Neural-network predictions for materials that may not exist:

When a neutral calcium vacancy (V_Ca) in CaO₁₂Ru₃ in #161 (Ca-rich chemical potentials) is calculated with ML-DFT (r2SCAN), the energy of formation is 8.0 eV.
We ran ML-DFT (r2SCAN) on Y2Al6Ga in R-3m and found that its B0 is 82 GPa.
When a (001) slab of CaCo₄S₄Y in #123 is calculated with an ML model of the study of adsorption in HSE06 (starting from r2SCAN's structures), the Ead of S using HSE06 is -0.5 eV.
When BaHgMgSb₂ in #62 (temperature: 300) is calculated with ML-DFT (r2SCAN), the isotope-pure κph at room temperature, averaged over directions (BTE, r2SCAN) is 0.6 W/mK.